Machine-learning estimates, not calculations

{"formula": "2H-MoS2", "sg": "P63/mmc", "case": "Si on Mo's site next to Si on Mo's site", "xc": "ML-estimated HSE06", "Eb ((Si_Mo-Si_Mo)′ formed from Si_Mo′ + Si_Mo^{×}, > 0 is attractive) [eV]": 0.5}
{"formula": "4H-SiC", "sg": "P63mc, no. 186", "case": "N–Ga defect pair (N_i–Ga_Si)", "xc": "ML-predicted HSE06", "Eb ((Ga_Si-N_i)′′ formed from Ga_Si′ + N_i′, > 0 is attractive) [eV]": -0.55}
{"formula": "B3 AlAs", "case": "vacancy–Nb defect pair (Vac_Al–Nb_Al)", "xc": "estimated HSE06", "remark": "shallow levels aren't counted", "donor level (+1/0) above Ev [eV]": 0.47}
{"formula": "ordered zinc blende In0.5Ga0.5As", "sg": "P-4m2, no. 115", "case": "Hf_i migration, doubly positive", "xc": "ML-HSE06", "migration barrier [eV]": 1.23}
{"formula": "C", "sg": "Fd-3m", "case": "interstitial C next to interstitial Ni", "xc": "ML-estimated HSE06", "Eb ((C_i-Ni_i)^{•} formed from C_i^{×} + Ni_i^{•}, > 0 is attractive) [eV]": 2.56}
{"formula": "zinc blende CdTe", "sg": "F-43m, no. 216", "case": "S_i migration, doubly negative", "xc": "ML-estimated HSE06", "migration barrier [eV]": 1.09}
{"formula": "ordered Hf0.5Zr0.5O2", "sg": "Pc, no. 7", "case": "H–In defect pair (H_i–In_Hf), an ordered alloy", "xc": "ML-HSE06", "Eb (neutral defects, > 0 is attractive) [eV]": 4.98}
{"formula": "α-GaN", "case": "Si–Cd defect pair (Si_N–Cd_Ga)", "xc": "ML-estimated HSE06", "Eb ((Cd_Ga-Si_N)′′ formed from Cd_Ga′ + Si_N′, > 0 is attractive) [eV]": -0.56}
{"formula": "zinc blende InP", "case": "Ni–Cu defect pair (Ni_i–Cu_In)", "xc": "ML-estimated HSE06", "Eb (neutral defects, > 0 is attractive) [eV]": 1.81}
{"formula": "monoclinic HfO2", "sg": "P21/c, no. 14", "case": "Mn_i migration, net charge 0", "xc": "ML-r²SCAN", "migration barrier [eV]": 2.61}
{"formula": "baddeleyite (ZrO2)", "case": "Y–Si defect pair (Y_Zr–Si_O)", "xc": "estimated HSE06", "Eb (neutral defects, > 0 is attractive) [eV]": 2.94}
{"formula": "c-BAs", "case": "W–As defect pair (W_B–As_B)", "xc": "ML-HSE06", "Eb ((As_B-W_B)^{•} formed from As_B^{×} + W_B^{•}, > 0 is attractive) [eV]": 0.46}
{"formula": "beta-Si3N4", "case": "Zr–K defect pair (Zr_Si–K_Si)", "xc": "estimated HSE06", "Eb ((K_Si-Zr_Si)^{×} formed from K_Si^{×} + Zr_Si^{×}, > 0 is attractive) [eV]": 0.69}
{"formula": "rhombohedral perovskite LaAlO3", "case": "vanadium at an interstitial site next to a Ge substitutional on La", "xc": "ML-estimated HSE06", "Eb ((Ge_La-vanadium_i)′ formed from Ge_La′ + vanadium_i^{×}, > 0 is attractive) [eV]": 2.05}
{"formula": "hexagonal La2O3", "case": "vacancy–In defect pair (Vac_O–In_La)", "xc": "surrogate HSE06", "Eb ((In_La-Vac_O)^{••} formed from In_La^{×} + Vac_O^{••}, > 0 is attractive) [eV]": 0.5}
{"formula": "tungstenite (WS2)", "sg": "P63/mmc, no. 194", "case": "K–Be defect pair (K_W–Be_W)", "xc": "ML-HSE06", "Eb ((Be_W-K_W)^{×} formed from Be_W^{×} + K_W^{×}, > 0 is attractive) [eV]": 2.54}